Estimated by a model fitted to DFT

At the ML-estimated HSE06 level, a defect pair of carbon on the oxygen site and chlorine in an interstitial position in α-aluminium oxide (remark: shallow levels aren't counted) shows a (3-/-) transition level above the valence band of 5.82 eV.
At the estimated HSE06 level, Se on O's site next to interstitial O in HfO2 in Pca21 (remark: shallow levels aren't counted) shows a (4-/2-) transition level above the valence band of 5.94 eV.